pyroxene-type BiGaO3(100) covered by half-Heusler LiAlGe(110)
functional: ML-r²SCAN+rVV10 with HSE06 band edges
CBO (LiAlGe relative to BiGaO3): 0.3 eV

Fm-3m NaBr(110) on P3221 SiO2(10-10)
functional: ML-r²SCAN+rVV10 with HSE06 band edges
CBO (NaBr relative to SiO2): -0.7 eV